Surrogate-model predictions

CdTe [F-43m], C on the Te site paired with a Te vacancy in the -2 charge state, zinc-blende by ML-HSE06 -> energy barrier for diffusion (excluding formation) 1.92 eV
bixbyite Y2O3 [Ia-3, no. 206], interstitial vanadium diffusion, +1 charge state by ML-r2SCAN meta-GGA -> migration barrier 1.42 eV
zinc-blende ZnTe, H interstitial with charge +1 by ML-estimated r2SCAN -> long-range migration barrier 0.47 eV
SiC, +5 state of P interstitial, 4H by estimated r2SCAN -> migration barrier 2.71 eV
ZnS [F-43m], Si_Zn + V_Zn complex in the 0 charge state, zinc-blende by surrogate r2SCAN -> migration barrier 2.21 eV
TiO2 [I41/amd], gallium migration by the interstitial mechanism, anatase, charge +1 by ML-estimated r2SCAN -> migration energy 0.91 eV
GaAs [F-43m], Ta_i with charge +4, zinc-blende by estimated HSE06 -> migration energy 2.06 eV
InP [F-43m], W migration by the interstitial mechanism, zinc-blende, charge +1 by ML-HSE06 -> migration energy 1.18 eV